Estimates, from a fitted model

Columns: ML-estimated bandgap [electronvolts]; ML-estimated bulk modulus [GPa]
AsCsNa2 0.70, 20
TiIn2S5 1.35, 57
Al0.95Ga0.05As0.41Sb0.59 1.58, 64
RbLuS3O8 5.20, 26
CS [Pnnm, No. 58] 4.65, 4.2
K2Cd(SO3)2 5.28, 37
Zn(BrO3)2 [P21] 4.88, 20
Ba2V2Te1.6Se0.4O11 3.06, 47
CsPbBr0.8Cl2.2 2.75, 19
Ba1.85Ca0.15MnB6O12 4.40, 58
Cs3KScSnCl9 3.84, 19
Zn0.2Ca0.8O 5.29, 120
Mg0.25Hg0.75Se 0.67, 50
YBiSSeO 0.60, 68
Al1.2Fe0.8O3 2.49, 200
Sr0.6Ba2.4SiO 0.67, 44
Mg0.71Zn0.29O 5.56, 160
Na2Ti2NiO6 2.46, 110
CsCu2TaSe4 2.21, 23
Ca0.03Cd0.97O 2.63, 140
Ba3V4In2O16 2.74, 66
AlAgHg2S4 1.66, 58
Ag2CdSiTe4 1.43, 42
In0.92Ni0.08TaO4 4.57, 200
Tl2O0.94S0.06 1.21, 24
Si3Se 1.12, 38
Te2Mo3Br10O7 1.91, 16
N2Te2.8O4.2Cl6 2.97, 14
B2InN3 3.40, 200
Cs0.96K0.04YCdTe3 1.81, 19
Cu2TeS3 1.32, 51
In0.7Sb0.3Cu3S3 1.39, 59